Values estimated by a neural network for real and hypothetical materials (not first-principles results).

When R-3c CaCO3(10-14) on P21/c La2Si2O7(011) is calculated with ML-r2SCAN+rVV10 (remark: this method failed a lab check), the W$_{sep}$ is 1.14 J/m2.

When Si$_{2}$CN$_{4}$(100) [Aea2] deposited on BaSnO$_{3}$(110) [Pm$\bar{3}$m] is calculated with ML-r2SCAN+rVV10 (remark: this method failed a lab check), the W$_{sep}$ is 2.00 J/m2.